Properties predicted by machine learning for real and hypothetical materials.

an ML model of a dielectric-dependent hybrid + spin-orbit coupling gives the interface of β-AlxIn1−xGaO3 (x = 0.5) with β-Al0.5In0.25Ga1.25O3, (010) orientation, at the in-plane lattice constant of β-In0.5Ga1.5O3 (remark: this method failed a lab check) a hole barrier from the first layer into the second of 0.05 eV.